## FeNiSi4 (R-3m), (001) face
ML-r²SCAN results
γ_surf: 1.69 J/m²